Learned estimates of DFT results.

compound  symmetry  case  functional  remark  result
ordered Hg$_{0.75}$Cd$_{0.25}$S  I$\bar{4}$2m  Cd-site Dy, growth conditions giving the lowest defect formation energy  ML-r2SCAN+rVV10 with HSE06 band edges  further charges may be stable  formation energy with Fermi level in mid gap 0.28 eV
AgSnMg$_{2}$  Cmcm  (131) surface plane  ML-r²SCAN  -  work function 4.02 eV
K$_{3}$LiPu$_{2}$O$_{6}$  C2/m  -  ML-r²SCAN  -  hole mass 15.2 m_e
amorphous Ge10Si10Bi80  -  -  ML-r2SCAN+rVV10  a learned potential made the glass  density 7.13 g/cm³
HgZn$_{6}$O$_{7}$  R3  -  ML-r2SCAN and PBEsol  -  static permittivity 13.6
GeMoO$_{4}$  P$\bar{6}$2m  -  ML-r²SCAN  -  estimated band gap 0.20 eV
VTaO$_{5}$  P2$_{1}$/c  -  ML-HSE  -  estimated band gap 3.55 eV
R-3c LaCuO3(01-12) on Pm-3m SrTiO3(100)  -  -  ML-r2SCAN+rVV10  this method failed a lab check  work of separation 2.79 J/m²
Na$_{2}$LiAgTe$_{2}$  P$\bar{4}$m2  -  ML-HSE06+D3  -  energy of formation -0.90 eV per atom
IrSbSe  P2$_{1}$3  (110) surface plane  ML-r2SCAN+rVV10  -  surface energy 1.78 J/m²
Cs$_{12}$Cu$_{5}$V$_{6}$O$_{24}$  C2/m  (11$\bar{2}$) surface plane  an ML model of the study of adsorption in HSE06 (starting from r2SCAN's structures)  -  adsorption energy of OH by HSE06 0.40 eV
Sc11Ga20ReO48  F222  -  ML-r2SCAN+U  -  mean linear thermal expansion at 300 K 6.8 ppm/K
Zn6Ga2Ir  C2/m  -  ML-r²SCAN  -  plasma frequency 5.73 eV
amorphous ZnO on monolayer MoTe2  -  -  ML-r2SCAN with hybrid band edges  a learned potential made the glass; this method failed a lab check  electron barrier -0.04 eV
Co3Ga4  I4/mmm  -  ML-r²SCAN  -  plasma frequency 3.82 eV
LiMg3Cd2InTe7  P21  -  ML-r²SCAN  -  electronic permittivity by r2SCAN 5.97